Estimates for ideal, clean interfaces

With ML-estimated r²SCAN+rVV10, we obtain for a Ta₂C(0001)/TaIr₃(110) stack a work of separation (WoS) of 6.63 J/m². With ML-estimated r²SCAN+rVV10, we obtain for a FeNi₃(100)/Ni₃Se₂(112̄0) stack a work of separation (WoS) of 3.66 J/m². With ML-estimated r²SCAN+rVV10, we obtain for CuZn(110) on Ti-ended CaTiO3(010) (orthorhombic perovskite structure) (remark: this method failed a lab check: a work of adhesion's change between two substrates) an interfacial cleavage energy of 0.91 J/m². With ML-estimated r²SCAN+rVV10, we obtain for a Si(110)/Sr₂B₂O₅(001) stack a work of separation (WoS) of 1.25 J/m². Calculations on Pm-3m Cu3Au(100) on Im-3m Cs(110) with ML-estimated r²SCAN+rVV10 yield a work of separation (WoS) of 1.01 J/m². Calculations on P63/mcm Y5Si3(10-10) on I4/mmm In(110) with ML-estimated r²SCAN+rVV10 yield a work of separation (WoS) of 2.13 J/m². Calculations on Sr(111)/Al-terminated Nb₂AlC(0001) with ML-estimated r²SCAN+rVV10 (remark: this method has passed no lab check, and failed one on pairs that react) yield an interfacial cleavage energy of 1.72 J/m². Calculations on a LaTe(100)/CaSc₂O₄(001) stack with ML-estimated r²SCAN+rVV10 (remark: this method failed a lab check: work of separation) yield a work of separation (WoS) of 0.94 J/m². With ML-estimated r²SCAN+rVV10, we obtain for an Al(110)/rhombohedral MoS₂(0001) stack (remark: this method failed a lab check: work of separation) a work of separation (WoS) of 0.64 J/m². Calculations on Tl(0001)/β-silicon nitride-type Si₃N₄(101̄0) with ML-estimated r²SCAN+rVV10 (remark: this method failed its lab check) yield an interfacial cleavage energy of 0.81 J/m². Calculations on a HfH₂(112)/NbP(001) stack with ML-estimated r²SCAN+rVV10 yield a work of separation (WoS) of 3.69 J/m². Calculations on an InN(112̄0)/Rb₂PtS₂(011) stack with ML-estimated r²SCAN+rVV10 yield a work of separation (WoS) of 0.6 J/m².